Estimates, from a fitted model

# ML-estimated formation enthalpy [eV per atom]; ML-estimated maximum zone-centre phonon frequency [cm⁻¹]
CeGa | -0.65 171
Cu0.92Co1.656Zn0.414S4 | -0.53 402
DyOF | -4.2 509
rhombohedral P2.385Sn4As0.265 (space group R-3m) | -0.14 243
LiClO3 | -0.78 997
PdPbO3 | -0.79 607
tribarium diarsenide (Ba3As2) | -1.2 165
NaGa | -0.17 223
Sr2Ho3Nb3O14 | -3.4 871
lutetium tribromide (LuBr3) | -2.1 209
tetragonal HfSi3 (space group I4/mmm) | -0.43 401
Rh2Br3F21 | -1.2 734
Li7Si2 | -0.25 464
NbTlAs2O6 | -1.8 893
Pd2Pt | -0.02 218
Y2Ru | -0.31 192
cesium hexafluorostannate(IV) (Cs2SnF6) | -3.0 564
Sm6MoO12 | -3.5 738
dititanium monoxide (Ti2O) | -2.0 499
Mn2NiSnMo3O14 | -1.9 906
Hg3GeCl4O3 | -1.0 792
orthorhombic Tb(SbO3)3 (space group Cmcm) | -2.1 856
Ba5Zr3F22 | -4.1 565
YGa3 | -0.59 217
HfAlCu2 | -0.37 260
AsCl | -0.46 326
Ti4Sb | -0.40 309
OP2Si2 | -1.0 793
CaO4Os | -1.9 755
CoC2 | 0.29 1011
Hg5N14 | 0.77 2021
FBr | -0.58 485